Machine-learning estimates, not calculations

TaB$_{2}$(10-11) (P6/mmm)/Zr(10-11) (P6$_{3}$/mmc) interface / ML-r²SCAN+rVV10 / work of separation: 4.18 J m⁻²
MnS(100) (Fm-3m)/Cu$_{3}$VS$_{4}$(110) (P-43m) interface / ML-r²SCAN+rVV10 / work of separation: 0.77 J m⁻²
ZrO$_{2}$(110) (Pca2$_{1}$)/Si$_{2}$N$_{2}$O(110) (Cmc2$_{1}$) interface / ML-r²SCAN+rVV10 / work of separation: 2.63 J m⁻²
TiAl(101) (P4/mmm)/Ba$_{2}$SnO$_{4}$(001) (I4/mmm) interface / ML-r²SCAN+rVV10 (remark: this method failed a lab check: work of separation) / work of separation: 1.2 J m⁻²
KCl(100) (Fm-3m)/GaO$_{2}$H(100) (Pnma) interface / ML-r²SCAN+rVV10 / work of separation: 0.41 J m⁻²
P63/mmc Co(10-11) on P4/mmm CuAu(101) / ML-r²SCAN+rVV10 / work of separation: 3.31 J m⁻²
Nb$_{4}$O$_{5}$(100) (P4$_{2}$/nmc)/NiF$_{2}$(110) (P4$_{2}$/mnm) interface / ML-r²SCAN+rVV10 (remark: this method failed a lab check: work of separation) / work of separation: 1.46 J m⁻²
TaN(10-10) (P-6m2)/Ti$_{2}$O(01-11) (P-3m1) interface / ML-r²SCAN+rVV10 / work of separation: 3.6 J m⁻²